ML-r2SCAN meta-GGA predicts that CdGa2O4 (cadmium gallium oxide) (space group Fd-3m) (calculated at 300 K) has a lattice thermal conductivity without isotope scattering of 10 W/m·K.
ML-r2SCAN with HSE06 band edges gives GdSi on AlGaN2(10-10) (remark: this method failed a lab check; 4f levels left out) a barrier height ΦBn of 1.7 eV.